{"compound": "tetragonal BaHI(001)/rhombohedral RbLuO₂(101̄1) heterojunction", "method": "ML-r2SCAN+rVV10 with HSE06 band edges", "valence-band offset (film minus the substrate) [eV]": -0.42}
{"compound": "tetragonal CuAlS₂(101)/tetragonal ScVO₄(101) heterojunction", "method": "ML-r2SCAN+rVV10 with HSE06 band edges", "valence-band offset (film minus the substrate) [eV]": 2.84}
{"compound": "hexagonal SrAgP(0001)/orthorhombic Cs₂S(001) heterojunction", "method": "ML-r2SCAN+rVV10 with HSE06 band edges", "valence-band offset (film minus the substrate) [eV]": 2.29}
{"compound": "monoclinic Ba₃As₁₄(011)/hexagonal BN(0001) heterojunction", "method": "ML-r2SCAN+rVV10 with HSE06 band edges", "valence-band offset (film minus the substrate) [eV]": 1.88}